ordered K1.5Na2.5Li2BiN [P2/c] was studied in ML-r²SCAN + spin-orbit coupling, where its spin-splitting coefficient αCB equals 0.0000 eV Å.

Within ML-r²SCAN + spin-orbit coupling, NbSn3O2F7 [P2/c] is found to have a spin-splitting coefficient αCB of 0.0000 eV Å.

Within ML-r²SCAN + spin-orbit coupling, NaZrInMo2O10 [P-3m1] is found to have a spin-splitting coefficient αCB of 0.0000 eV Å.

Within ML-r²SCAN + spin-orbit coupling, KAs3 [C2/m] is found to have a spin-splitting coefficient αCB of 0.0000 eV Å.